Machine-learning estimates, not calculations

P63/mmc SrIn2P2(0001) on C2/c CaGa4O7(110) | surrogate r2SCAN+rVV10 | work of separation: 1.6 J/m²
film of Ni(001) on B-terminated ZrB2(0001) | surrogate r2SCAN+rVV10 (remark: this method has passed no lab check, and failed one on pairs that react) | work of separation: 5.5 J/m²
C2/m Ni3Sn4(001) on a P-3m1 CaZn2As2(10-11) substrate | surrogate r2SCAN+rVV10 (remark: this method failed a lab check: work of separation) | work of separation: 0.9 J/m²
Pm-3n Nb3Au(111) on P-3m1 CaZn2As2(0001) | surrogate r2SCAN+rVV10 (remark: this method failed a lab check: work of separation) | work of separation: 2.8 J/m²
I-4 ZnGa2S4(100) on a Fdd2 PtF4(110) substrate | surrogate r2SCAN+rVV10 | work of separation: 0.8 J/m²
Pnma Co2Si(001) on a Pm-3m ThRh3(110) substrate | surrogate r2SCAN+rVV10 | work of separation: 4.5 J/m²
Pm-3n Nb3Sn(100) on an Im-3m W(110) substrate | surrogate r2SCAN+rVV10 | work of separation: 4.5 J/m²
P63/mmc Be(10-10) on a Pnma PdGe(011) substrate | surrogate r2SCAN+rVV10 | work of separation: 2.3 J/m²
Pm-3m SrTiO3(100) on a P4/nmm LaCuOS(001) substrate | surrogate r2SCAN+rVV10 | work of separation: 1.6 J/m²
Ba(110) on CeO2(110) (fluorite structure) | surrogate r2SCAN+rVV10 (remark: this method failed a lab check: a work of adhesion's change between two substrates) | work of separation: 1.9 J/m²
Fd-3m PrPt2(110) on a R-3m RbPrSe2(10-14) substrate | surrogate r2SCAN+rVV10 (remark: this method failed a lab check: work of separation) | work of separation: 1.1 J/m²
C2/m Pt3Si(11-1) on a P-3m1 MgCl2(0001) substrate | surrogate r2SCAN+rVV10 (remark: this method failed a lab check: work of separation) | work of separation: 0.3 J/m²
P6/mmm ScB2(11-20) on Fd-3m LuRh2(100) | surrogate r2SCAN+rVV10 | work of separation: 4.4 J/m²
P-6m2 ZrTe(10-10) on a Pm-3m BaSnO3(100) substrate | surrogate r2SCAN+rVV10 (remark: this method failed a lab check: work of separation) | work of separation: 0.5 J/m²
P63/mmc Ru(10-10) on a P3121 BaZnO2(10-10) substrate | surrogate r2SCAN+rVV10 (remark: this method failed a lab check: work of separation) | work of separation: 2.2 J/m²
P6/mmm ThNi2(10-10) on a Pm-3m RuAl(100) substrate | surrogate r2SCAN+rVV10 | work of separation: 5.2 J/m²
I4/mmm VNi3(101) on a P63/mmc MoSe2(0001) substrate | surrogate r2SCAN+rVV10 (remark: this method failed a lab check: work of separation) | work of separation: 1.7 J/m²
film of Pt(001) on Sn-terminated Ti2SnC(0001) | surrogate r2SCAN+rVV10 (remark: this method has passed no lab check, and failed one on pairs that react) | work of separation: 4 J/m²
I4/mcm Co2B(101) on a Pmmn Ag3Sn(100) substrate | surrogate r2SCAN+rVV10 | work of separation: 2.5 J/m²
film of Pd(001) on Ti-terminated Ti3SiC2(0001) | surrogate r2SCAN+rVV10 (remark: this method has passed no lab check, and failed one on pairs that react) | work of separation: 5.8 J/m²
Sr(111) on LiTaO3(11−20) (lithium niobate structure) | surrogate r2SCAN+rVV10 (remark: this method failed a lab check: a work of adhesion's change between two substrates) | work of separation: 1.4 J/m²
Pm-3m NiAl(110) on P63/mmc Re(10-10) | surrogate r2SCAN+rVV10 | work of separation: 4.1 J/m²
P-3m1 PtTe2(0001) on P-3m1 Ag2F(10-10) | surrogate r2SCAN+rVV10 | work of separation: 0.8 J/m²
P63/mmc Ta2AlC(0001) on Cmcm FeAl6(001) | surrogate r2SCAN+rVV10 | work of separation: 4.2 J/m²
P-3m1 SrZn2P2(0001) on an I4/mmm Sr4P2O(001) substrate | surrogate r2SCAN+rVV10 | work of separation: 1.2 J/m²
Pa-3 ZnSe2(100) on Pca21 PtGeSe(010) | surrogate r2SCAN+rVV10 | work of separation: 1.1 J/m²
Pbam Ru5Si3(010) on a Fm-3m ZrN(100) substrate | surrogate r2SCAN+rVV10 | work of separation: 2.9 J/m²
Pm-3m SmRh(110) on a Fm-3m CeO2(110) substrate | surrogate r2SCAN+rVV10 (remark: this method failed a lab check: work of separation) | work of separation: 2.2 J/m²
Fd-3m YIr2(110) on a R-3m Ti5Al2C3(0001) substrate | surrogate r2SCAN+rVV10 | work of separation: 4.8 J/m²
I4/mcm Cr5B3(101) on a F-43m CuCl(110) substrate | surrogate r2SCAN+rVV10 (remark: this method failed a lab check: work of separation) | work of separation: 2.1 J/m²
Pm-3m TmMg(100) on a P6/mmm ScB2(11-20) substrate | surrogate r2SCAN+rVV10 | work of separation: 3.2 J/m²
P21/m TaSe3(10-2) on a R-3m Ge4As2Te7(0001) substrate | surrogate r2SCAN+rVV10 (remark: this method failed a lab check: work of separation) | work of separation: 0.2 J/m²